Properties predicted by machine learning for known or invented materials

When K$_{0.5}$Na$_{0.5}$Ta$_{0.25}$Nb$_{0.75}$O$_3$/YScO$_3$ (substrate: NdScO$_3$(001)) is calculated with an ML model of a dielectric-dependent hybrid + SOC (remark: this method failed a lab check), the valence-band edge of the first layer above that of the second layer is 0.17 eV.